ML estimates for known or invented materials (not first-principles results)

BaSr2Pd9 intermetallic (No. 166) | ML-DFT (r2SCAN) | density of states at the Fermi level: 0.7 per eV per atom
SrMn2Y4O11 (C2/c), neutral O vacancy | ML-DFT (r2SCAN) | net moment change per monovacancy (ΔM_vac): 0.27 Bohr magnetons
Pd3Ni12ZnAl15Th2 (No. 146) | ML-DFT (r2SCAN) | ε_2 at 2 eV excluding the intraband (Drude) term: 19
cesium thallium fluoride Cs2Tl3F5 (No. 12) | ML-r2SCAN+SOC | linear spin-splitting coefficient of the conduction band: 0.000 eV Å